fwiw the ML-estimated atomic volume of Nb<sub>3</sub>Tl<sub>6</sub>H<sub>13</sub>N<sub>4</sub> is 15.1 Å³